About these data: all values are estimated by a machine-learned model of the named method and are neither calculated nor measured. Some random noise has been added.

For the best-site segregation energy (interface minus semiconductor interior) for interstitial C at the Si(100) face beneath a layer of TiRu (relaxed from COD 1537946) (remark: an idealized interface), the ML-DFT-r2SCAN value is -2.05 eV.
In this work, the segregation energy (negative when the best interface site is more stable than a site inside the semiconductor) for the Mo_i defect at the SiGe(100) face beneath a layer of YSi (remark: an idealized interface) at the ML-DFT-r2SCAN level is about -2.8 eV.
Evaluating the segregation energy (energy change on moving the dopant from inside the semiconductor to its most stable interface site) for the Lu/SiGe(110) heterointerface hosting the Mo_i defect (remark: an idealized interface) with ML-DFT-r2SCAN gives -1.89 eV.
For reference, the ML-DFT-r2SCAN segregation energy per atom (most stable interface position minus a position inside the semiconductor) for an interstitial Mo atom at the interface between Sb and Si(100) (remark: an idealized interface) is -0.6 eV.
This section concerns substitutional C on the Ge site sitting between the Ti2Ga3 (relaxed from COD 1522704) film and the Ge(111) surface (remark: an idealized interface), whose solute segregation energy (energy with the dopant at its preferred interface site less that with it in the semiconductor) in ML-DFT-r2SCAN is about -1.2 eV.
Evaluating the segregation energy (minimum dopant energy over interface sites minus its energy within the semiconductor) for one Pd atom in an interstitial position at the buried interface of Pt2Ge-covered Si(100) (remark: an idealized interface) with ML-DFT-r2SCAN gives about -1.6 eV.
For the W interstitial at the NiGa/Si(111) interface (remark: an idealized interface), ML-DFT-r2SCAN gives the segregation energy (minimum dopant energy over interface sites minus its energy within the semiconductor) as -3.4 eV.
The value we adopt for the ML-DFT-r2SCAN interface segregation energy (referenced to the dopant inside the semiconductor, negative if the best interface site attracts it) of the Li interstitial at the amorphous Zr0.6Tm0.4O1.54N0.17/Si(100) interface (remark: an idealized interface; a learned potential made the glass) is -2.9 eV.
For a single W interstitial at the buried interface of TaGe2 (CrSi2 type)-covered Si(110) (remark: an idealized interface), we find the ML-DFT-r2SCAN segregation energy (best interface site versus semiconductor bulk, negative values favour pile-up) to be -2.5 eV.
We consider one Ga atom in place of a host Si atom located at the Si(111)/Yb3Ge5 (AlB2 type with ordered vacancies) boundary (remark: an idealized interface), for which the ML-DFT-r2SCAN interfacial segregation energy is about -0.54 eV.
For RhSn2 on Si(100) with Na at an interstitial site at the interface (remark: an idealized interface), the ML-DFT-r2SCAN interface segregation energy (referenced to the dopant inside the semiconductor, negative if the best interface site attracts it) is about -1.6 eV.
ML-DFT-r2SCAN segregation energy (minimum dopant energy over interface sites minus its energy within the semiconductor) for one B atom in an interstitial position at the interface of Ta2Si (CuAl2 type) on Si(100) (remark: an idealized interface): -3.6 eV.
ML-DFT-r2SCAN puts the best-site segregation energy for one S atom in place of a host Si atom at the junction of PtGe2 (CaCl2 type) and Si(110) (remark: an idealized interface) at about -2.42 eV.
The value we adopt for the ML-DFT-r2SCAN interfacial segregation energy (energy at the preferred interface site, taking the semiconductor interior as zero) of the Al_i defect at the interface of SiGe(110) with an overlayer of ErS (relaxed from COD 1527342) (remark: an idealized interface) is -3.4 eV.
In ML-DFT-r2SCAN, the dopant segregation energy associated with a single N interstitial in the interfacial region of Hf5Si3/Ge(111) (remark: an idealized interface) is -2.9 eV.
Next is an interstitial Ni atom in the interfacial region of WSi2/Si(100) (remark: an idealized interface), where ML-DFT-r2SCAN puts the segregation energy (energy change on moving the dopant from inside the semiconductor to its most stable interface site) at -1.4 eV.
The ML-DFT-r2SCAN data give the segregation energy (best interface site versus semiconductor bulk, negative values favour pile-up) for Ga on a host lattice site at the interface that SiGe(100) forms with ErSi (CrB type) (remark: an idealized interface) as -0.8 eV.
